amorphous Si–Te–S (32 at.% Si, 49 at.% Te and 19 at.% S) was studied in ML-HSE06 hybrid DFT (remark: a learned potential made the glass), where its estimated band gap E_g excluding band-tail states equals 2.1 eV.